Estimated by a model fitted to DFT

## 4H-SiC, Sn_Si-Ti_Si complex
surrogate HSE06 results
complex binding energy for total charge -1: -0.01 eV